Predictions of a model fitted to DFT for known or invented materials (not simulated directly):

We ran ML-r²SCAN with hybrid band edges on an a-SrO/InP gate stack (remark: a learned potential made the glass; this method failed a lab check) and found that its conduction band offset (insulator relative to the semiconductor) is 1.62 eV. When monolayer HfS2 on Pb(111) is calculated with ML-r²SCAN+rVV10 with HSE06 band edges (remark: this method failed a lab check), the Ec − EF at the interface is 0.25 eV. When a-(HfO₂)₀.₇₄₂(Y₂O₃)₀.₂₅₈ is calculated with ML-r²SCAN+rVV10 (remark: a learned potential made the glass), the Young's modulus is 134 GPa. When an a-Lu₀.₆Zn₀.₄O₁.₃/GaN gate stack is calculated with ML-r²SCAN with hybrid band edges (remark: a learned potential made the glass; this method failed a lab check), the conduction band offset (insulator relative to the semiconductor) is 0.53 eV. When Y3VCoCuO8 (R3c) is calculated with ML-r2SCAN meta-GGA, the shear modulus μ is 50 GPa. We ran ML-r²SCAN+rVV10 on monolayer α-In2Se3 (octahedral In down) on Ca2N and found that its unrelaxed W_sep is 2.81 J m⁻². When the YSbO₄ (001) surface (#14) (from the bulk band edges) is calculated with ML-HSE06 hybrid DFT, the valence band maximum below the vacuum level is 7.04 eV. We ran ML-r2SCAN meta-GGA on ScF₃ (#62) and found that its average LTC at room temperature excluding isotope scattering, from r2SCAN Boltzmann transport calculations is 4.9 W m-1 K-1. When amorphous Si63Y19Ta18 oxide is calculated with an ML model of a learned potential, the mass density is 3.72 g/cc. When a-Si₀.₄Zr₀.₂₃Al₀.₂₂Ba₀.₁₅O₀.₈N₀.₆₃ is calculated with ML-r2SCAN meta-GGA (remark: a learned potential made the glass), the ε(0) is 12.6. We ran an ML model of the study of a defect (r²SCAN, against HSE06's band edges) on B on Sn's site in MgSnO3 (R-3) (remark: further charges may be stable) and found that its ΔHf of the defect at EF = E_VBM + Eg/2 in its most favorable growth limit is 2.27 eV. When V₂Pr₂CdO₈ (#5) is calculated with ML-r²SCAN+U, the hole effective mass mh* is 6.1 m_e.